About these data: all values are estimated by a machine-learned model of the named method and are neither calculated nor measured. Some random noise has been added.

The binding energy Eb (isolated defects minus complex) for neutral defects for the As_Ca–Cu_Ca center in calcium difluoride (CaF2) (Fm-3m), according to ML-predicted HSE06, is 5.68 eV.
What does ML-predicted HSE06 give for the pair binding energy (isolated defects minus complex) for neutral pair from neutral constituents of the B–Sn complex (B_{i}–Sn_{Zr}) in monoclinic ZrO2 (P21/c)? 1.2 eV.
Our ML-predicted r²SCAN estimate of the segregation energy (final minus initial energy as the dopant leaves the semiconductor interior for the best interface site) for interstitial Au at the interface that Si(001) forms with Cr3Si (remark: an idealized interface) is about -2.1 eV.
The ML-predicted HSE06 functional places the interstitial binding energy (relative to the existing neutral cluster and a distant neutral interstitial, positive if bound) for silicon-I containing the vanadium interstitial attached to a vacant site bordered by three As in substitutional positions at 1.89 eV.
The dopant segregation energy (best interface site relative to the semiconductor interior, negative if the interface is preferred) for interstitial C at the boundary between Si(001) and a film of BaGe (relaxed from COD 2311050) (remark: an idealized interface), according to ML-predicted r²SCAN, is about -1.42 eV.
For H substituting for O neighboring Si substituting for Y in C-type yttrium oxide, the binding energy (positive if they attract) (between neutral defects) expected from ML-predicted HSE06 is 2.8 eV.
In the case of Ga2O3(11-20) (corundum type) coated with Ir(001), with 1.0e15 O atoms per square centimetre at the boundary (remark: not checked against measurements), the relaxed separation work from ML-predicted r²SCAN is 0.28 J m⁻².
Q: What is the ML-predicted r²SCAN relaxed separation work (lower of the values for leaving the impurity on the film or on the substrate) for a layer of Ag(111) on a substrate of CuAl2-type Ni2B(112) with a sheet density of 5.0e14 N atoms per cm² sandwiched between them (remark: not checked against measurements)? A: about 1.23 J m⁻².
Entry for Al at a site normally held by Si in the interfacial region of HfGe (FeB type)/Si(111) (remark: an idealized interface): ML-predicted r²SCAN segregation energy (energy change on moving the dopant from inside the semiconductor to its most stable interface site) = about -1.50 eV.
Using ML-predicted r²SCAN, we find that the interfacial work of separation for Cu(111) on B-terminated aluminium diboride-type ZrB2(0001) with S at 9.9 atoms per nm² between them (remark: not checked against measurements) is 0.5 J m⁻².
